Approximate values from a learned model for materials that may not exist:

formula & method & remark & result \\
\hline
LaAl0.25In0.75O3/LaAlO3 heterostructure, (001) orientation, at the in-plane lattice constant of LaAlO3 & an ML model of a dielectric-dependent hybrid+SOC & this method failed a lab check & conduction band lineup (LaAlO3 measured from LaAl0.25In0.75O3) 0.0 eV \\
SrHfO3/KTaO3 heterostructure, (001) orientation, at the in-plane lattice constant of SrTiO3 & an ML model of a dielectric-dependent hybrid+SOC & this method failed a lab check & conduction band lineup (KTaO3 measured from SrHfO3) -2.4 eV \\
β-AlGaO3/β-Al0.25In0.5Ga1.25O3 heterostructure, (010) orientation, at the in-plane lattice constant of β-In0.25Ga1.75O3 & an ML model of a dielectric-dependent hybrid+SOC & this method failed a lab check & conduction band lineup (β-Al0.25In0.5Ga1.25O3 measured from β-AlGaO3) -1.2 eV \\
β-AlGaO3/β-Al0.25In0.25Ga1.5O3 on β-Al1.25In0.25Ga0.5O3(001) & an ML model of a dielectric-dependent hybrid+SOC & this method failed a lab check & conduction band lineup (β-Al0.25In0.25Ga1.5O3 measured from β-AlGaO3) -1.0 eV \\
NaTa0.25Sb0.75O3/SrHf0.25Ti0.75O3 heterostructure, (001) orientation, at the in-plane lattice constant of GdScO3 & an ML model of a dielectric-dependent hybrid+SOC & this method failed a lab check & conduction band lineup (SrHf0.25Ti0.75O3 measured from NaTa0.25Sb0.75O3) 0.5 eV \\
β-ScGaO3/β-AlIn0.25Ga0.75O3 heterostructure, (001) orientation, at the in-plane lattice constant of β-In0.5Ga1.5O3 & an ML model of a dielectric-dependent hybrid+SOC & this method failed a lab check & conduction band lineup (β-AlIn0.25Ga0.75O3 measured from β-ScGaO3) -0.5 eV \\
PbSn0.5Ti0.5O3/Ca0.5Pb0.5SnO3 heterostructure, (001) orientation, at the in-plane lattice constant of SrTi0.75Ge0.25O3 & an ML model of a dielectric-dependent hybrid+SOC & this method failed a lab check & conduction band lineup (Ca0.5Pb0.5SnO3 measured from PbSn0.5Ti0.5O3) 0.4 eV \\
LaInO3/PbZrO3 on PbZrO3(001) & an ML model of a dielectric-dependent hybrid+SOC & this method failed a lab check & conduction band lineup (PbZrO3 measured from LaInO3) -0.6 eV \\
Ca0.5Pb0.5HfO3/CaSnO3 heterostructure, (001) orientation, at the in-plane lattice constant of SrZr0.5Hf0.5O3 & an ML model of a dielectric-dependent hybrid+SOC & this method failed a lab check & conduction band lineup (CaSnO3 measured from Ca0.5Pb0.5HfO3) -1.7 eV \\
β-Al1.5In0.25Ga0.25O3/β-AlGaO3 on β-Al0.25Ga1.75O3(010) & an ML model of a dielectric-dependent hybrid+SOC & this method failed a lab check & conduction band lineup (β-AlGaO3 measured from β-Al1.5In0.25Ga0.25O3) 0.1 eV \\
Ba0.5Pb0.5SnO3/BaTiO3 heterostructure, (001) orientation, at the in-plane lattice constant of PbHfO3 & an ML model of a dielectric-dependent hybrid+SOC & this method failed a lab check & conduction band lineup (BaTiO3 measured from Ba0.5Pb0.5SnO3) 0.3 eV \\
BaSnO3/NaTa0.5Sb0.5O3 heterostructure, (001) orientation, at the in-plane lattice constant of Ba0.5Ca0.5TiO3 & an ML model of a dielectric-dependent hybrid+SOC & this method failed a lab check & conduction band lineup (NaTa0.5Sb0.5O3 measured from BaSnO3) 1.4 eV \\